Learned estimates of DFT results for known or invented materials (not calculations):

We ran ML-DFT-r2SCAN on Sn6GaTi4TaO24 (space group Cmm2) and found that its electron effective mass is 1.6 m_e.

We ran ML-r²SCAN+U on potassium tetrafluoroaurate (space group I4/mcm) and found that its electron effective mass is 5 m_e.